At the ML model of the study of adsorption in HSE06+D4 (starting from r2SCAN's structures) level, a (201) slab of Lu2Zn2Ti (P4/mbm) shows a HSE06-D4 Ead of N of -2.85 eV.
At the ML-DFT-r2SCAN level, W5Ga3 (I4/mcm) (remark: without LO-TO splitting) shows a highest phonon wavenumber at q = 0 (without LO–TO splitting) of 304 cm-1.
At the ML-r2SCAN+rVV10 with HSE06 band edges level, I4/mmm TiAl3(001) on F-43m CdSe(110) (remark: this method failed a lab check) shows an n-type Schottky barrier of -0.32 eV.
At the ML-DFT-r2SCAN level, amorphous Sb83Ta17 oxide (remark: a learned potential made the glass) shows an E_form of -1.93 eV per atom.